Surrogate-model predictions

ferroelectric orthorhombic HfO2, beryllium-on-hafnium substitution paired with a copper-on-hafnium substitution; estimated HSE06 hybrid DFT; binding energy (positive if they attract) (Be_Hf(-1) + Cu_Hf(-1) → Be_Hf–Cu_Hf(-2)) 1.18 eV
4H-SiC, oxygen-on-carbon substitution paired with a scandium-on-carbon substitution; ML-predicted HSE06 hybrid DFT; binding energy (positive if they attract) (O_C(+2) + Sc_C(+1) → O_C–Sc_C(+3)) 0.32 eV
monoclinic ZrO2 (P21/c, no. 14), phosphorus-on-oxygen substitution paired with an interstitial potassium atom; ML-HSE06 hybrid DFT; binding energy (positive if they attract) (P_O(-1) + K_i(+1) → P_O–K_i(0)) 0.48 eV
θ-Al2O3 (C2/m, no. 12), interstitial germanium diffusion, q=+2; ML-predicted r2SCAN meta-GGA; migration barrier 0.85 eV
alpha-quartz SiO2, copper-on-silicon substitution paired with an interstitial lithium atom; ML-estimated HSE06 hybrid DFT; binding energy (positive if they attract) (Cu_Si(0) + Li_i(+1) → Cu_Si–Li_i(+1)) 0.75 eV
Ga2O3 (C2/m), Cr migration by the interstitial mechanism, β-phase, charge 0; surrogate r2SCAN meta-GGA; migration barrier 0.34 eV
w-AlN, tin-on-aluminum substitution paired with a titanium-on-aluminum substitution; ML-estimated HSE06 hybrid DFT (remark: shallow levels aren't counted); transition level above valence band (+1/0) 4.14 eV
C (Fd-3m, no. 227), monovacancy paired with an interstitial nickel atom; ML-HSE06 hybrid DFT; binding energy (positive if they attract) (Fermi level at the valence band's top) 3.92 eV
wurtzite GaN (P63mc), Zr on Ga's site next to interstitial F; ML-predicted HSE06 hybrid DFT; binding energy (positive if they attract) (between neutral defects) 3.56 eV
ordered Hf0.5Zr0.5O2 (Pc, no. 7), tungsten-on-hafnium substitution paired with a missing zirconium atom, alloy in an ordered configuration; ML-estimated HSE06 hybrid DFT (remark: shallow levels aren't counted); transition level below conduction band (-4/-5) 0.31 eV
ZB InP, arsenic-on-indium substitution paired with a gallium-on-phosphorus substitution; estimated HSE06 hybrid DFT; binding energy (positive if they attract) (between neutral defects) 1.93 eV
c-Si, substitutional aluminum atom paired with a substitutional bismuth atom; estimated HSE06 hybrid DFT; binding energy (positive if they attract) (Fermi level at the conduction band's bottom) 0.64 eV